Surrogate-model predictions for materials that may not exist (not simulated directly):

crystal & space group & system & theory & remark & result \\
\hline
CuScSi & Pnma, orthorhombic & - & ML-r²SCAN & - & plasma frequency ω$_{p}$ 2.03 eV \\
Ca$_{4}$GeP$_{4}$ & P4$_{2}$/nmc, tetragonal & H$_{\mathrm{i}}$ & ML-DD-RSH-CAM & further charges may be stable & donor level (+1/0) above E$_{v}$ 0.89 eV \\